Task: estimate the ML-r²SCAN+rVV10 with HSE06 band edges result for Na vacancy in KNaAs3 (Fmmm) (in the growth that favours it most) (remark: further charges may be stable).
Answer: E_form (E_F at midgap) 0.42 eV

Q: What does ML-r²SCAN+rVV10 give for NbVTe2Br6O2F8 (Cm)?
A: The bulk modulus B_0 is 18.4 GPa.

Q: What does ML-DFT-r2SCAN give for BiNiPd2Te3 (P3m1)?
A: The predicted electronic band gap is 0.00 eV.

Task: estimate the ML-DFT-HSE06 result for Na2TiO3 (P3c1).
Answer: ε_∞ 3.19

Task: estimate the ML-DFT-r2SCAN result for Rh6AgGa5 (Cmmm).
Answer: bulk modulus B_0 204 GPa

Q: What does ML-HSE06 + SOC give for the In0.125Al0.8125Ga0.0625As0.125P0.875–MgSSe (Se fraction 0.0625) heterointerface, strained to GaAs (001) (remark: this method failed a lab check)?
A: The ΔE_c (MgS0.9375Se0.0625 relative to In0.125Al0.8125Ga0.0625As0.125P0.875) is 0.50 eV.

Task: estimate the ML-r²SCAN+rVV10 result for P6/mmm MgB2(0001) on P312 SrGeTeO6(11-20) (remark: this method failed a lab check).
Answer: interface separation energy 4.26 J/m^2

Q: What does ML-DFT-HSE06 give for SrMgAs2O7 (P-1)?
A: The ε_∞ is 2.90.